compound, space group, functional, electron effective mass along [001] [m_e]
Mn2Si3Sn6GeSe16, P-1, ML-r2SCAN+rVV10, 0.99